formula	space group	case	theory	remark	result
Nb$_{2}$AlC(0001) [P6$_{3}$/mmc]/BAs(110) [F$\bar{4}$3m] interface	-	-	ML-r²SCAN+rVV10 with HSE06 band edges	this method failed a lab check	n-type barrier height 1.17 eV
PtCu$_{2}$F$_{6}$	No. 15	-	ML-r²SCAN+rVV10	-	bulk elastic modulus 49.9 GPa
amorphous Ti$_{0.44}$Y$_{0.4}$Si$_{0.16}$O$_{1.8}$	-	-	ML-DFT (r2SCAN)	a learned potential made the glass	estimated E$_{g}$ (with band tails) 3.29 eV
Cd2Cu6Ag4F23	P21/c	(001) surface, from the bulk band edges	ML-DFT (r2SCAN)	-	ionization potential 6.71 eV
K2O2	Immm	-	ML-DFT (r2SCAN)	-	high-frequency dielectric constant ε$_{∞}$ (r2SCAN) 2.38
IrTe$_{4}$	No. 130	-	ML-r²SCAN+rVV10	without LO-TO splitting	top zone-centre optical mode 179 1/cm
Li2SiSe2O	Cmc21	-	ML-DFT (r2SCAN)	-	ΔE$_{f}$ -1.55 eV atom⁻¹
amorphous In$_{0.27}$Ge$_{0.41}$As$_{0.18}$Sb$_{0.14}$	-	-	ML-DFT (r2SCAN)	a learned potential made the glass	low-frequency dielectric constant 27.6